Read every value below as a machine-learned estimate of what the stated method would give, not as a calculation or measurement. Some random noise has been added.

Within ML-HSE06, the trap binding energy (last interstitial only, all species neutral, positive if trapped) for an interstitial vanadium atom added to a vacancy with four Bi on neighbouring lattice sites in germanium comes to 0.89 eV.
The table lists the ML-HSE06 pair binding energy (energy of the isolated neutral defects minus that of the neutral pair) for the 1NN complex of Be on the Ge sublattice with Pt at a site normally held by Ge in SiGe, ordered as zinc blende (the real alloy is random) as -0.1 eV.
Estimated neutral binding energy (referenced to the two isolated neutral defects, positive if pairing is favoured) for an extra Au atom between lattice sites in the first coordination shell of a single H interstitial in SiGe (F-43m) (ML-HSE06): about 2.0 eV.
At the ML-HSE06 level, the defect-defect binding energy for the Mn-on-Si substitution paired with Fe at a site normally held by Si at nearest-neighbour distance in SiGe (remark: all defects neutral) is about 0.4 eV.
